Y2Hf2O5Se2 (I4/mmm, tetragonal), palladium substitutional on yttrium (PdY) / ML-hybrid DFT (HSE06) (remark: further charges may be stable) / (1−/0) charge transition level above the VBM: 0.37 eV
RbLi2(IO3)3 (P21/c), Rb migration by the vacancy mechanism, charge: 1, path: the easiest / ML-HSE06 on a learned potential's paths / Em: 0.90 eV
HfGe2F8 (C2/m, monoclinic) / ML-r2SCAN+rVV10 / average electron effective mass: 1.72 mₑ
amorphous B40Hf6Ni54 / ML-DFT (r2SCAN) (remark: a learned potential made the glass; the modulus is about 15% above a fully relaxed glass's) / elastic modulus: 180 GPa
crystalline IrAlN2 on amorphous Al2O3 / ML-DFT (r2SCAN) (remark: a learned potential made the glass; this method failed a lab check) / effective work function: 4.37 eV
Gd2Mo3O12 (P2_13, cubic) / ML-r2SCANh (remark: without LO-TO splitting) / highest optical phonon frequency at Γ: 999 1/cm
Li2InAgPd3Au13 (P63mc) / ML-DFT (r2SCAN) / modulus of rigidity: 27.6 GPa
Li4CuH12Pt (P-1, triclinic) / ML-DFT (r2SCAN) / static εr: 10.2
FeAl/a-ZrO2 stack / ML-DFT (r2SCAN) (remark: a learned potential made the glass) / work of adhesion Wad for rigid separation: 2.22 J/m²
Mn7Co7Si28Ni5O8 (C2/m, monoclinic) / ML-r2SCAN+U+rVV10 / modulus of rigidity: 92 GPa
P-43m Cu3VSe4(100) contacted by Pm-3m ScPt(110) / ML-r2SCAN+rVV10 with HSE06 band edges (remark: this method failed a lab check) / φBn: 0.48 eV
Na2ScC4 (C2/m, monoclinic) / ML-hybrid DFT (HSE06) / estimated band gap Eg: 0.00 eV
Ge8H9N3O2P2 (P-1) / ML-r2SCAN+rVV10 / modulus of rigidity: 8.9 GPa
amorphous Ba64Se18Te18 / ML-r2SCAN+rVV10 (remark: a learned potential made the glass) / formation energy: -1.31 eV per atom
Ta5Ti5H2C3 (Pmna, orthorhombic) / ML-DFT (r2SCAN) / bulk elastic modulus: 195 GPa
C12H14O16Zn3 (P-1, triclinic), (100) face, from the bulk band edges / ML-r2SCAN+rVV10 / ionization energy: 7.11 eV